wurtzite-stannite copper magnesium tin sulfide, (100) facet, from the bulk band edges / ML-r²SCAN+rVV10 / ionisation energy 5.33 eV